{"formula": "MgVNiRu", "sg": "F-43m", "xc": "ML-DFT (r2SCAN)", "predicted energy gap [eV]": 0.0}